{"formula": "V11IB8", "sg": "Imm2", "xc": "ML-r2SCAN meta-GGA", "plasma frequency [eV]": 2.5}
{"formula": "CuIr6Sc5", "sg": "Immm", "xc": "ML-r2SCAN meta-GGA", "plasma frequency [eV]": 4.4}
{"formula": "Ga3CrSc5", "sg": "Ibca", "xc": "ML-r2SCAN meta-GGA", "plasma frequency [eV]": 1.6}
{"formula": "Y15Mg4Ru", "sg": "I4/mcm", "xc": "ML-r2SCAN meta-GGA", "plasma frequency [eV]": 1.4}
{"formula": "GaAu2Sr2", "sg": "C2/c", "xc": "ML-r2SCAN meta-GGA", "plasma frequency [eV]": 3.1}
{"formula": "Cu3Pd4H3", "sg": "R3", "xc": "ML-r2SCAN+rVV10", "plasma frequency [eV]": 4.6}
{"formula": "ThAlGe", "sg": "I41md", "xc": "ML-r2SCAN meta-GGA", "plasma frequency [eV]": 1.5}
{"formula": "Au8Ag4Sb", "sg": "Pmm2", "xc": "ML-r2SCAN meta-GGA", "plasma frequency [eV]": 5.5}